At the ML-r²SCAN+rVV10 shifted to the HSE06 gap level, VH11C13O4 (space group P-1) shows a direct absorption onset at α = 1 μm⁻¹ of 3.12 eV.
According to ML-r²SCAN shifted to the HSE06 gap, Cu3TaSe2Sb2 (space group Cmm2) has a direct absorption onset at α = 1 μm⁻¹ of 1.93 eV.